Machine-learning estimates, not calculations

formula & theory & remark & ideal work of separation [J/m²] \\
\hline
rhombohedral CdCl$_{2}$(0001) on a rhombohedral AlF$_{3}$(11$\bar{2}$0) substrate & ML-predicted r²SCAN+rVV10 & - & 0.14 \\
rhombohedral Ca$_{2}$AsI(0001) on a chalcopyrite AgAlTe$_{2}$(101) substrate & ML-predicted r²SCAN+rVV10 & - & 0.2 \\
orthorhombic GeS(001) on a hexagonal CaIn$_{2}$P$_{2}$(0001) substrate & ML-predicted r²SCAN+rVV10 & - & 0.89 \\
hexagonal PdTe(0001) on a hexagonal Sr(0001) substrate & ML-predicted r²SCAN+rVV10 & - & 2.49 \\
orthorhombic CoGe$_{2}$(201) on a rhombohedral Bi$_{4}$Se$_{3}$(0001) substrate & ML-predicted r²SCAN+rVV10 & - & 0.79 \\
pyrite-type PdAs$_{2}$(111) on a cubic Mg$_{2}$Sn(111) substrate & ML-predicted r²SCAN+rVV10 & this method failed a lab check: work of separation & 1.6 \\
PbWO$_{4}$(101) with a CuAu(101) overlayer & ML-predicted r²SCAN+rVV10 & this method failed a lab check: a work of adhesion's change between two substrates & 0.55 \\
cubic LaRh$_{2}$(110) on an orthorhombic Co$_{2}$Si(100) substrate & ML-predicted r²SCAN+rVV10 & - & 3.95 \\
N-terminated Ta$_{2}$N(0001) with a La(001) overlayer & ML-predicted r²SCAN+rVV10 & this method has passed no lab check, and failed one on pairs that react & 3.03 \\
R-3m Bi2GeTe4(0001) on F-43m AlSb(111)B & ML-predicted r²SCAN+rVV10 & - & 0.39 \\
pyrochlore Ca$_{2}$Ta$_{2}$O$_{7}$(100) on a hexagonal AlN(11$\bar{2}$0) substrate & ML-predicted r²SCAN+rVV10 & - & 1.65 \\
Pnma PdSi(011) on P-3m1 Nd2O3(01-11) & ML-predicted r²SCAN+rVV10 & this method failed a lab check: work of separation & 1.42 \\
anti-Ruddlesden-Popper Ca$_{4}$P$_{2}$O(001) on a tetragonal AgTaF$_{6}$(001) substrate & ML-predicted r²SCAN+rVV10 & - & 1.31 \\
Im-3m Mo(100) on Fm-3m RbCl(110) & ML-predicted r²SCAN+rVV10 & this method failed a lab check: work of separation & 0.55 \\
cubic Ba$_{3}$SnO(100) on an orthorhombic SrBi$_{2}$Ta$_{2}$O$_{9}$(100) substrate & ML-predicted r²SCAN+rVV10 & this method failed a lab check: work of separation & 1.8 \\
pyrochlore Gd$_{2}$Ti$_{2}$O$_{7}$(100) on a cubic CsH(100) substrate & ML-predicted r²SCAN+rVV10 & - & 0.67 \\
P4/nmm PrOI(001) on P3121 Te(10-10) & ML-predicted r²SCAN+rVV10 & - & 0.19 \\
cubic AgSbF$_{6}$(100) on a tetragonal BaHI(001) substrate & ML-predicted r²SCAN+rVV10 & - & 0.43 \\
hexagonal Nb$_{5}$N$_{6}$(10$\bar{1}$2) on an orthorhombic Cu$_{3}$Ge(100) substrate & ML-predicted r²SCAN+rVV10 & - & 1.8 \\
cubic NiMnSb(110) on a tetragonal V$_{3}$B$_{2}$(110) substrate & ML-predicted r²SCAN+rVV10 & - & 3.93 \\
Pm-3m TbHg(100) on Pm-3m Ti3InN(100) & ML-predicted r²SCAN+rVV10 & - & 2.71 \\
orthorhombic ScSi(010) on a cubic BaTe(100) substrate & ML-predicted r²SCAN+rVV10 & this method failed a lab check: work of separation & 0.64 \\
cubic PbSe(100) on a cubic SrTiO$_{3}$(100) substrate & ML-predicted r²SCAN+rVV10 & - & 0.59 \\
rhombohedral MgTiO$_{3}$(01$\bar{1}$2) on a rhombohedral GaF$_{3}$(01$\bar{1}$2) substrate & ML-predicted r²SCAN+rVV10 & - & 2.02 \\